Output of a DFT surrogate for materials that may not exist (not first-principles results):

Y10MgZrSb3Rh4 (space group P-4m2)
functional: ML-DFT-r2SCAN
estimated band gap with spin-orbit coupling: 0.00 eV

monoclinic BTa3O9 (space group P2_1/m, No. 11)
functional: ML-GW (G0W0@r2SCAN)
estimated band gap with spin-orbit coupling: 5.12 eV

NbV6W2 (space group P-1)
functional: ML-DFT-r2SCAN
estimated band gap with spin-orbit coupling: 0.00 eV

monoclinic Ag2CdSiS3Se (space group P2_1, No. 4)
functional: ML-r2SCAN+rVV10
estimated band gap with spin-orbit coupling: 1.41 eV

triclinic BaBeI4 (space group P-1, No. 2)
functional: ML-DFT-r2SCAN
estimated band gap with spin-orbit coupling: 3.79 eV

tetragonal Y3Ir8Bi (space group P4_2/mmc, No. 131)
functional: ML-DFT-r2SCAN
estimated band gap with spin-orbit coupling: 0.00 eV

monoclinic ScGeTe3 (space group P2_1/m, No. 11)
functional: ML-r2SCAN+rVV10
estimated band gap with spin-orbit coupling: 0.00 eV

MnPt15Sn4 (space group P4/mmm)
functional: ML-DFT-r2SCAN
estimated band gap with spin-orbit coupling: 0.00 eV